Within ML-r²SCAN+rVV10, a neutral F vacancy in CoZr6F15 [Im-3m] (F-rich) is found to have an E_form of 6.28 eV.